These calculated values have been blurred a little, so none is exact.

The value we adopt for the approximate r²SCAN (VASP, relaxed) electron injection barrier shift of Se for Ge in plane 4 (site 1, with 4 Ge as neighbours) at a contact of amorphous Ti0.50Ge0.50 on Ge, sample 1 is -0.74 eV.
According to approximate DFT (r2SCAN), the partitioning energy (bulk Al₀.₂₅Ga₀.₇₅N minus bulk GaN) for antimony substituted for nitrogen at the interface of Al₀.₂₅Ga₀.₇₅N grown on GaN(0001) (2.85×10¹⁴ per cm²) equals 0.54 eV.
For reference, the approximate HSE06 + SOC VBO (In₀.₉₃₇₅Al₀.₀₆₂₅As relative to In₀.₅Ga₀.₅As₀.₆₈₇₅Sb₀.₃₁₂₅) for In0.9375Al0.0625As/In0.5Ga0.5As0.6875Sb0.3125 on GaSb(001) is -0.4 eV.
The predicted 3D migration barrier for In migration by the interstitial mechanism in TiO2 (P42/mnm, rutile, charge +3) (remark: In r2SCAN a form with the displaced host atom further from the guest, or the host further rearranged, lies up to 0.5 eV below the lowest compact form), using approximate DFT (r2SCAN), is about 0.82 eV.
Approximate DFT (r2SCAN) puts the upper bound on the 3D migration barrier for Liᵢ migration in wurtzite GaN (No. 186, q=+1) at 1.5 eV.
Note that the approximate PBE0 binding energy of the complex for Ca_Hf⁻² + Ca_Hf⁻² → (Ca_Hf-Ca_Hf)⁻⁴ (> 0 is attractive) for a pair made of Ca incorporated on the Hf sublattice and Ca incorporated on the Hf sublattice in baddeleyite-type HfO₂ is about -0.87 eV.
Method: approximate r²SCAN+rVV10 with HSE06 band edges; property: n-type Schottky barrier; structure: a hexagonal Cd(0001) contact on triclinic In₄Sn₃O₁₂(001) (remark: this method failed a lab check: a barrier's change between two metals on one substrate); value: -0.25 eV.
Applied to a pair made of Ag incorporated on the Zn sublattice and an O monovacancy in wurtzite ZnO, approximate hybrid DFT (HSE06) gives the binding energy of the complex for neutral pair from neutral constituents (> 0 is attractive) as 2.38 eV.
Turning to diffusion of O-site S via O vacancies in θ-Al₂O₃ (No. 12, q=+2), the approximate DFT (r2SCAN) upper bound on the migration barrier in the (1 0 0) plane amounts to 3.1 eV.
Property: VBO (K₀.₅Na₀.₅NbO₃ relative to LaAl₀.₇₅Sc₀.₂₅O₃); system: the KₓNa₁₋ₓNbO₃ (x = 0.5)/LaAlₓSc₁₋ₓO₃ (x = 0.75) heterojunction, (001) orientation, at the in-plane lattice constant of LSAT; approximate dielectric-dependent hybrid + SOC value: 0.05 eV.
For a film of monoclinic Y₂GeO₅(201̄) on rhombohedral ZrCl₂(0001), approximate r²SCAN+rVV10 with HSE06 band edges gives the CBO (Y₂GeO₅ relative to ZrCl₂) as about 2.1 eV.
For the partition energy in Si₀.₅Ge₀.₅ relative to Si of Be in place of Ge or Si at the interface of Si0.5Ge0.5 on Si(111) (1.95×10¹⁴ per cm²) (remark: the alloy is an ordered stand-in), approximate hybrid DFT (HSE06) yields about -0.73 eV.
System: a pair made of Al incorporated on the Si sublattice and the H interstitial in 4H-SiC; functional: approximate hybrid DFT (HSE06); metastable E_c − ε(−1/−2): about 1.58 eV.
For La on Zr's site next to Si on Zr's site in monoclinic ZrO2 (P21/c) (remark: the host may rearrange around La_Zr–Si_Zr(+1)), the ε(+1/0) − E_v at the approximate PBE0 level of theory is 1.01 eV.
In approximate DFT (r2SCAN), the 3D migration barrier associated with Si migration by the interstitial mechanism in C (Fd-3m, diamond-cubic, charge 0, unpaired electrons: 2) (remark: If the spin changes on the way, to 0 unpaired electrons, the barrier in r2SCAN could be as low as 4.75 eV; If the spin changes on the way, to 0 unpaired electrons, the barrier in HSE06 could be as low as 4.83 eV, or lower if opposite spins part) is 6.74 eV.
If you need the work of separation (WoS) for cubic Rb₂PtCl₆(110) on cubic RbAu(110), approximate r²SCAN+rVV10 gives 0.43 J m⁻².
According to approximate r²SCAN+rVV10 with HSE06 band edges, the CBO (Bi₄Ge₃O₁₂ relative to GaN) for a film of eulytine-type Bi₄Ge₃O₁₂(100) on cubic GaN(100) equals 1.95 eV.
